Estimates, from a fitted model

# ML-estimated energy gap [eV]; ML-estimated thermal conductivity λ [W/m·K]
Ag3As11K14Nb2Zn3, 1.24 0.78
Pnma Zn(YSe₂)₂, 2.04 2.2
barium cesium magnesium hydride Ba₆Cs₂Mg₃H₂₀, 3.57 2.4
GaAs₀.₉₉N₀.₀₁, 1.31 22
Cs2Cd0.14Hg5.86S7, 1.63 0.48
magnesium cadmium mercury sulfide MgCd₃Hg₂S₆, 2.01 1.2
Hg3PClS4, 2.64 0.48
Rb₀.₇₅K₀.₂₅CdCO₃F, 5.12 1.6
NdAgOTe, 2.11 1.5
RbTl₃GeBr₆, 2.67 0.26
Ba0.87La0.001Sn1.129O3, 3.33 6.6
In₂FeS₃.₁₄Se₀.₈₆, 1.32 2.0
Mo18O49, 2.17 6.3
lutetium dysprosium vanadium oxide Lu₀.₈Dy₀.₂VO₄, 3.67 6.4
CsLa₂CoGeO₇, 2.53 1.5
Ti(SO₄)₂, 3.36 3.0
Gd₃Se₂Li₃O₁₂, 4.78 2.5
EuTi2O5, 1.53 2.5
Sr₃Ce₂O₅F₄, 3.61 4.0
GaSBr, 3.61 2.2
Cs2Hg3(B4O7)4, 3.82 2.8
I₃Co(InO₂)₅, 2.29 2.0
europium oxide Eu₄O₇, 3.91 4.4
lithium gallium hafnium sulfide Li₂Ga₂HfS₆, 2.84 1.5